Estimates, from a fitted model

Columns: ML-estimated bandgap [eV]; ML-estimated highest phonon frequency [THz]; ML-estimated Debye θ [K]; ML-estimated thermal conductivity [W/(cm K)]; ML-estimated bulk modulus B [GPa]
CuTlTiSe3 (C2/m) = 0.46 8.41 185 0.0066 39.1
Na6Sr12Ni3Se2S16 = 1.80 10.4 279 0.011 45.0
In0.63Ga0.37Sb = 0.30 6.33 223 0.060 51
InSb0.5P0.5 = 0.58 9.37 239 0.071 58
PtCsCl3 = 2.39 10.4 123 0.008 14.4
Ca3As0.2N1.8 = 1.59 15.2 467 0.031 77
AgInCd2Se4 = 1.14 6.36 176 0.015 47.6
CsPb0.2Sn0.8I3 = 1.28 3.18 116 0.0032 14.3
Hf(TeO4)2 (P213) = 3.42 28.4 400 0.048 105
Mo2In3MnO12 = 2.62 25.7 413 0.028 146
DyCl0.94N0.06O (P4/nmm) = 5.33 18.2 308 0.027 86
Cu0.9Rb0.1Cd2InSe4 = 1.17 6.51 193 0.019 48.4
BeP2 = 1.70 19.8 675 0.38 85
Sn0.5Pb0.5Se = 0.23 2.01 184 0.010 48.2
Ba3LaN3 = 1.10 15.1 203 0.011 44.4
Mg0.056Hf0.056Al0.888N0.96In0.04 = 4.98 24.7 786 0.11 191